Estimates, from a fitted model

ML-estimated Debye temperature Θ_D [K]:
La₀.₂₅Y₀.₇₅Cu₀.₄Te₂ = 209
AuZr = 267
AgBa₁₅LuP₂₇As₂ = 258
GdAg(SeO4)2 = 283
ZnNb₅HO₁₄ = 467
Co₂Cs₂Se₃O₁₂ = 258
ZrMn₂Sn₂ = 312
CrNbTa = 335
BaSr3CaCo2Ge4 = 242
FeRb₂Cl₅ = 178
AgYS₆P₂ = 234
tetragonal GdAs₂Au (No. 129) = 224
HgSb2S4 = 160
Pr0.4Tb0.6Al1.05Ge0.96 = 351
Fe₂.₉₂Ge₁.₀₂S₀.₀₆Te₁.₉₄ = 213
Li3Tm2Sc3S9 = 347
FeBi₂ = 161
PRhV = 458
LaSb₁₂W₄ = 259
Sm₀.₉Ca₀.₁Be₁₃ = 900
RbRu4As12 = 329
hexagonal GeC₀.₉₄N₀.₀₆ (No. 186) = 658
Ni₀.₈₅Co₀.₁₅S₂ = 428
Ga0.2B0.8N = 1094